Machine-learning estimates (not calculations):

Task: estimate the ML-r2SCAN result for tetragonal P5Ru3 (#123).
Answer: C44 98.7 GPa

Task: estimate the ML-r2SCAN result for orthorhombic Sc2GaAg2 (#21).
Answer: C44 38.0 GPa

Task: estimate the ML-r2SCAN+rVV10 and r2SCAN result for hexagonal aluminum antimonide (#186).
Answer: C44 27.5 GPa

Task: estimate the ML-r2SCAN result for hexagonal Zr2Sn (#189).
Answer: C44 66.4 GPa

Q: What does ML-r2SCAN give for cubic ordered Cs0.75Rb0.25Ge0.25Si0.75 (#218)?
A: The C44 is 6.9 GPa.

Q: What does ML-r2SCAN+U give for GdCu3Ga4O12 (Im-3)?
A: The C44 is 107.0 GPa.

Q: What does ML-r2SCAN give for hexagonal ErGe3Ga2 (#191)?
A: The C44 is 29.8 GPa.

Task: estimate the ML-r2SCAN+U result for CuCo2(SbO4)2 (P-1).
Answer: C44 49.2 GPa

Q: What does ML-r2SCAN give for orthorhombic LaGaSc (#74)?
A: The C44 is 36.3 GPa.

Q: What does ML-r2SCAN give for orthorhombic Zr5Al3 (#65)?
A: The C44 is 76.4 GPa.

Task: estimate the ML-r2SCAN+rVV10 result for monoclinic C10H10N2Se4 (#14).
Answer: C44 5.7 GPa

Task: estimate the ML-r2SCAN result for orthorhombic ScFe2BaC (#63).
Answer: C44 22.1 GPa

Q: What does ML-r2SCAN+rVV10 give for orthorhombic CaRuSiSe5 (#29)?
A: The C44 is 18.5 GPa.

Q: What does ML-r2SCAN give for trigonal La7Th3MgS12 (#156)?
A: The C44 is 45.5 GPa.

Q: What does ML-r2SCAN give for rhombohedral Co2NiTaPd4 (#166)?
A: The C44 is 66.8 GPa.

Q: What does ML-r2SCAN give for tetragonal FeGa2Sn (#82)?
A: The C44 is 40.1 GPa.

Task: estimate the ML-r2SCAN result for Hf3Co2Cr (P4/mmm).
Answer: C44 71.2 GPa

Q: What does ML-r2SCAN give for tetragonal Ti4CrRh3 (#123)?
A: The C44 is 61.2 GPa.

Q: What does ML-r2SCAN give for Hf2FeNiBi2 (I-42d)?
A: The C44 is 61.2 GPa.

Task: estimate the ML-r2SCAN result for trigonal CaLa7Cr4Cu12 (#162).
Answer: C44 22.8 GPa

Task: estimate the ML-r2SCAN result for monoclinic RbV3O8 (#11).
Answer: C44 14.7 GPa

Task: estimate the ML-r2SCAN result for rhombohedral Ti2IrAg3 (#166).
Answer: C44 42.8 GPa

Q: What does ML-r2SCAN+U give for monoclinic Fe(VO)2(KO4)2 (#14)?
A: The C44 is 14.2 GPa.

Task: estimate the ML-r2SCAN result for Sc9GeSe4S4 (C2/m).
Answer: C44 73.6 GPa

Q: What does ML-r2SCAN give for rhombohedral SrHf4(AsO4)6 (#148)?
A: The C44 is 45.5 GPa.

Q: What does ML-r2SCAN give for cubic Ni21Pd2Pt (#200)?
A: The C44 is 114.4 GPa.

Q: What does ML-r2SCAN+rVV10 give for Mn2TiSe6 (C2/m)?
A: The C44 is 21.1 GPa.

Q: What does ML-r2SCAN give for tetragonal YPdGa2Sn (#107)?
A: The C44 is 29.1 GPa.

Q: What does ML-r2SCAN give for trigonal GaTbSb2 (#164)?
A: The C44 is 36.8 GPa.

Q: What does ML-r2SCAN give for orthorhombic Y3Ir2Al2In4 (#71)?
A: The C44 is 49.2 GPa.

Q: What does ML-r2SCAN give for orthorhombic HgNi2S3 (#43)?
A: The C44 is 20.5 GPa.

Task: estimate the ML-r2SCAN+rVV10 result for Sr4SiN4 (P-43n).
Answer: C44 39.3 GPa